Machine-learning estimates, not calculations

MgWO4(−111) (wolframite type) covered by In(101) was studied in ML-r2SCAN+rVV10 (remark: this method failed a lab check: a work of adhesion's change between two substrates), where its interface separation energy equals 0.4 J m-2.

S-terminated Ti2SC(0001) (211 MAX type) covered by Sn(100) was studied in ML-r2SCAN+rVV10 (remark: this method has passed no lab check, and failed one on pairs that react), where its interface separation energy equals 1.1 J m-2.